Neural-network predictions for real and hypothetical materials (not simulated directly)

TaC(100)/1L-PdSe2 | ML-r2SCAN+rVV10 | unrelaxed work of adhesion: 1.49 J/m^2
NbN(100)/1L-PtS2 | ML-r2SCAN+rVV10 | unrelaxed work of adhesion: 1.98 J/m^2
CuZn(110)/1L-PtTe2 | ML-r2SCAN+rVV10 | unrelaxed work of adhesion: 0.96 J/m^2
Ag(111)/1L-GeSe | ML-r2SCAN+rVV10 | unrelaxed work of adhesion: 0.88 J/m^2
monolayer ZrS2 on Cu(110) | ML-r2SCAN+rVV10 | unrelaxed work of adhesion: 1.32 J/m^2
Nb2CS2/1L-GaSe | ML-r2SCAN+rVV10 | unrelaxed work of adhesion: 0.28 J/m^2
ZrSiTe/1L-PbI2 | ML-r2SCAN+rVV10 | unrelaxed work of adhesion: 0.19 J/m^2
Ta2Se/1L-MoSi2N4 | ML-r2SCAN+rVV10 | unrelaxed work of adhesion: 0.34 J/m^2
ZrSiSe/1L-MoTe2 | ML-r2SCAN+rVV10 | unrelaxed work of adhesion: 0.31 J/m^2
monolayer MoSi2N4 on NiAl(110) | ML-r2SCAN+rVV10 | unrelaxed work of adhesion: 0.33 J/m^2
Ca2N/1L-MoSSe (S side down) | ML-r2SCAN+rVV10 | unrelaxed work of adhesion: 1.81 J/m^2
NbS2/1L-MoS2 | ML-r2SCAN+rVV10 | unrelaxed work of adhesion: 0.32 J/m^2
Ni(111)/1L-HfSe2 | ML-r2SCAN+rVV10 | unrelaxed work of adhesion: 1.13 J/m^2
Ru(10-10)/1L-MoSSe (Se side down) | ML-r2SCAN+rVV10 | unrelaxed work of adhesion: 1.50 J/m^2
AuIn2(111)/1L-HfSe2 | ML-r2SCAN+rVV10 | unrelaxed work of adhesion: 0.48 J/m^2
NiSi2(110)/1L-PdSe2 | ML-r2SCAN+rVV10 | unrelaxed work of adhesion: 1.46 J/m^2